# Machine-learning estimates for real and hypothetical materials (not simulated directly)

1L tungsten diselenide contacted by Td-MoTe₂ | ML-r2SCAN+rVV10 with HSE06 band edges (remark: this method failed a lab check) | Ec − EF at the interface 1.2 eV
tetragonal aluminum fluoride oxide (space group P4₁2₁2) | ML-DD-r2SCANH with spin-orbit coupling | predicted energy band gap 10.3 eV